Estimated by a model fitted to DFT

1. TiC (space group Fm-3m), Cl migration by the vacancy mechanism, rock-salt, on C's site, paired with a vacancy of C: estimated r2SCAN rate-limiting migration barrier 3.8 eV
2. α-Al2O3, F substituting for O as a nearest neighbour of substitutional Lu on the Al site: ML-estimated HSE06 binding energy (positive if they attract) (Fermi level at the valence band's top) -0.16 eV
3. c-BAs, molybdenum atom occupying a boron site next to a nitrogen atom at an interstitial site: ML-estimated HSE06 binding energy with the Fermi level at the valence band's top 1.24 eV
4. c-Si, interstitial Cr next to interstitial Na: estimated HSE06 binding energy (positive if they attract) (between neutral defects) 0.3 eV
5. 2H-MoS2 (space group P63/mmc), substitutional In on the Mo sublattice next to substitutional Ti on the Mo sublattice: ML-predicted HSE06 binding energy evaluated at the valence band's top 0.13 eV
6. sinoite (Si2N2O), Ba at a site normally held by Si as a nearest neighbour of Cd occupying one Si site: estimated HSE06 (remark: shallow levels aren't counted) ε(-3/-4) − E_V 3.8 eV
7. bulk hexagonal BN, Al at a B site paired with an As_N substitution: ML-estimated HSE06 binding energy (positive if they attract) (Fermi level at mid-gap) 0.21 eV
8. HfZrO4 (space group Pc), Al on Zr's site next to S on O's site, an ordered alloy: surrogate HSE06 binding energy of the -1 complex 1.02 eV
9. fluorite CaF2, substitutional tin on the calcium sublattice next to an extra, interstitial hydrogen atom: ML-predicted HSE06 (remark: shallow levels aren't counted) transition level for +3/+1 relative to the VBM 4.11 eV
10. bixbyite In2O3 (space group Ia-3), one Zn atom in place of a host In atom paired with a single S atom replacing O at nearest-neighbour distance: ML-predicted HSE06 binding energy (positive if they attract) (S_O(+4) + Zn_In(-1) → S_O–Zn_In(+3)) 2.93 eV
11. monoclinic ZrO2 (space group P21/c), interstitial Na next to interstitial Na: ML-predicted HSE06 binding energy (positive if they attract) (Na_i(0) + Na_i(0) → Na_i–Na_i(0)) 0.48 eV
12. 4H-SiC, Cl on C's site next to Ti on Si's site: ML-estimated HSE06 (remark: shallow levels aren't counted) 0/-1 thermodynamic level (from VBM) 2.73 eV
13. α-quartz SiO2, Cu at a site normally held by Si adjacent to the Ga_O substitutional defect: ML-estimated HSE06 reaction energy gain for Cu_Si(-2) + Ga_O(+1) → Cu_Si–Ga_O(-1) 5.66 eV
14. monoclinic HfO2 (space group P21/c), Ta on the Hf sublattice and a single Cu interstitial on neighbouring sites: surrogate HSE06 binding energy with pair and constituents neutral 0.66 eV
15. zinc-blende GaSb (space group F-43m), Cl_Sb-O_i pair: ML-HSE06 charge-neutral pair binding energy 0.65 eV
16. beta-Ga2O3 (space group C2/m), Ag in place of one Ga atom next to an extra, interstitial Li atom: surrogate HSE06 energy gain upon Ag_Ga(+1) + Li_i(+1) → Ag_Ga–Li_i(+2) 0.07 eV